# Estimates from a network trained on simulations for possibly hypothetical materials

monoclinic Sc4AsP3S12 (#11) by ML-r2SCAN+rVV10 -> widest phonon gap 70 cm-1
triclinic Pb8BiCo4Fe2Al2 (#1) by ML-r²SCAN -> sunlight absorbed by an opaque piece 40 %
Ca3CoInO6 (P-1) by ML-r2SCAN+U shifted to the HSE06 gap -> refractive index at long wavelengths 2.0
orthorhombic Co5Nb7Zr (#44) by ML-r²SCAN -> largest spin moment within a sphere 1.3 μB